Task: estimate the ML-DFT-r2SCAN result for BiKNb2O7 in #26 (at a temperature of 300 K).
Answer: percentage of lattice thermal conductivity from wave-like tunnelling 35.3